| Compound | Symmetry | Case | Method | Frequency at 90% cumulative lattice thermal conductivity [1/cm] |
|---|---|---|---|---|
| ErScCrNiWO8 | P-1 | at 300 K | ML-r2SCAN+U | 181 |
| KCa₃Cu₃Au₅O₁₄ | #140 | 300 K | ML-r2SCAN | 185 |
| Zn₄In₂Ag₂TeSe₁₀ | #2 | 300 K | ML-r2SCAN+rVV10 | 76 |
| BaPdF₅ (barium palladium fluoride) | #19 | 300 K | ML-r2SCAN+U | 157 |
| Ag₂Ta₄O₁₁ (silver tantalum oxide) | #9 | 300 K | ML-r2SCAN | 359 |
| BeSbO2F | P21/m | at 300 K | ML-r2SCAN | 366 |
| Ba₂PtHfO₆ (barium platinum hafnium oxide) | #225 | 300 K | ML-r2SCAN | 205 |
| CsRb₃Li₃BrCl₁₃ | #63 | 300 K | ML-r2SCAN+rVV10 | 100 |
| BaLu2O4 | Pnma | at 300 K | ML-r2SCAN | 133 |
| Ca₃Ni₂Fe(CO₃)₆ | #115 | 300 K | ML-r2SCAN+U | 196 |
| Ba₂Gd(BO₃)₂Br | #11 | 300 K | ML-r2SCAN | 184 |
| ordered Sr₀.₅Ba₀.₅H₂ | #36 | 300 K | ML-r2SCAN | 128 |
| MgTi₂O₅ (magnesium titanium oxide) | #63 | 300 K | ML-r2SCAN | 305 |
| ordered Sr₀.₅Ca₀.₅Tl₂TeSeO₆ | #13 | 300 K | ML-r2SCAN | 309 |
| SrScPO | #186 | 300 K | ML-r2SCAN | 175 |
| Rb2Pa2Se6 | Immm | at 300 K | ML-r2SCAN+rVV10 | 157 |
| NiRuTeO₆ | #147 | 300 K | ML-r2SCAN | 164 |
| BaIn₃Cu₈Si₃S₁₄ | #88 | 300 K | ML-r2SCAN | 75 |
| NbO(PO₄) | #33 | 300 K | ML-r2SCAN | 422 |
| CaV₃Zn₂Cr₃O₁₂ | #4 | 300 K | ML-r2SCAN+U | 183 |
| Ba₃P₄ (barium phosphide) | #43 | 300 K | ML-r2SCAN+rVV10 | 72.2 |
| Pt₂GeS₆ | #12 | 300 K | ML-r2SCAN+rVV10 | 132 |
| Ag₂BeSnTe₃S | #8 | 300 K | ML-r2SCAN+rVV10 | 78 |
| Sr₃Fe₂O₅Te | #123 | 300 K | ML-r2SCAN | 327 |